These calculated values have been blurred a little, so none is exact.

Our approximate r²SCAN+rVV10 with HSE06 band edges estimate of the barrier height ΦBn for rhombohedral antimony(01-15) on cubic ruthenium disulfide (100) (remark: this method failed a lab check: a barrier's change between two metals on one substrate) is 0.35 eV.
Modelling P for Si in the film (site 4, with 6 Ni as neighbours) at a contact of amorphous Ni0.50Si0.50 on Si, sample 2 with approximate HSE06 + spin-orbit coupling, one finds that the electron Schottky barrier shift ΔφBn is -0.08 eV.
Approximate HSE06 + spin-orbit coupling puts the valence band offset ΔEv (positive if lower in In0.1875Al0.375Ga0.4375P) for the junction between AlAsP (93.75% P) and In0.1875Al0.375Ga0.4375P (substrate: Al0.5625Ga0.4375P(001)) at -0.4 eV.
Estimated valence band offset (VBO, barrier for holes from 4H-SiC into Mg2Nb2O7) for amorphous Mg2Nb2O7 on 4H-SiC (remark: a learned potential made the glass) (approximate r²SCAN with hybrid band edges): about 2.49 eV.
With the approximate HSE06 functional, the metastable (0/+) level's depth below the conduction band minimum for the (C_{Si} + Na_{i}) complex in Si (remark: the host may rearrange around C_Si–Na_i(0)) works out to -0.19 eV.
Checked the approximate r2SCAN interfacial segregation energy (Si bulk reference) for substitutional C on Ge or Si sites at the Ge/Si(110) interface (areal density 1.59 × 10¹⁴ cm⁻²) and got -0.06 eV.
In the case of Zr on Hf's site next to Zr on Hf's site in HfO2 (Pca21), the (-/0) level's depth below the conduction band minimum from approximate HSE06 is about 0.83 eV.
Evaluating the mean segregation energy ΔE_seg per point defect for a Σ11(113) rhodium boundary with its compressed lattice site occupied by Si solute with approximate r²SCAN (VASP, on a learned potential's structure, coarse mesh) gives about -0.19 eV.
The segregation energy E_seg from the GaN interior for Sc substituting for Al or Ga at the AlN/GaN(0001) interface (areal density 2.85 × 10¹⁴ cm⁻²), according to approximate HSE06, is about -0.11 eV.
Note on Mo migration by the interstitial mechanism in InGaAs2 (P-4m2, ordered zinc-blende, charge +2, unpaired electrons: 2) (remark: The search reached its limit of time before it had tried every likely hop, so a lower path is likelier than usual; If the spin changes on the way, to 4 unpaired electrons, the barrier in r2SCAN could be as low as 0.62 eV; If the spin changes on the way, to 4 unpaired electrons, the barrier in HSE06 could be as low as 0.62 eV): 2D migration barrier in the (0 0 1) plane with approximate r2SCAN is 1.00 eV.
For reference, the approximate r²SCAN+rVV10 with HSE06 band edges conduction band offset ΔEc (positive if lower in GaSe) for monolayer germanium monosulfide stacked on monolayer gallium selenide is 0.38 eV.
For Zn migration by the vacancy mechanism in Cu (Fm-3m, fcc, on Cu's site, paired with a vacancy of Cu), the 3D migration barrier at the approximate r2SCAN level of theory is about 0.93 eV.
Here the pairing energy (C_{B}^{-} + O_{N}^{0} -> (C_{B}-O_{N})^{-}, positive means attraction) for the (C_{B} + O_{N}) complex in h-BN is given by approximate PBE0 as 1.9 eV.
The short answer is that the approximate r2SCAN free energy of grain boundary segregation for tungsten in titanium at 650 K is -0.15 eV.
What does approximate r2SCAN give for the minimum computed energy of the pair at 4.68 Å relative to the pair at its shortest separation (total charge +1) of the (Cl_{Se} + V_{Se}) complex in 2H-WSe2? 0.1 eV.
Based on approximate r²SCAN+rVV10 with HSE06 band edges, the valence band offset ΔEv (positive if lower in BiOCl) for BiOCl on PtTe2 (remark: unreliable, as it has next to no gap; this method failed a lab check: barrier for holes) is estimated at 3.91 eV.
Method: approximate HSE06; property: interfacial segregation energy (Si bulk reference); structure: bismuth occupying Ge or Si lattice sites at the interface of Si0.75Ge0.25 on (001)-oriented silicon (areal density 1.69 × 10¹⁴ cm⁻²) (remark: the alloy is an ordered stand-in); value: -0.1 eV.
System: the (Al_{Si} + Ge_{Si}) complex in alpha-quartz SiO2; functional: approximate HSE06; pairing energy (neutral defects, positive means attraction): about 0.30 eV.
